Predictions of a model fitted to DFT for possibly hypothetical materials (not calculations)

CrPTi(031) surface (Pnma, No. 62) | ML-DFT (r2SCAN) | surface energy γ: 2.07 J m-2
K₇S₄(100) surface (P-43m, No. 215) | ML-DFT (r2SCAN) | surface energy γ: 0.25 J m-2
In₃Ir₅S₁₂(001) surface (C2/c, No. 15) | ML-DFT (r2SCAN) | surface energy γ: 0.78 J m-2
AlMnZr(103) surface (Imma, No. 74) | ML-DFT (r2SCAN) | surface energy γ: 1.86 J m-2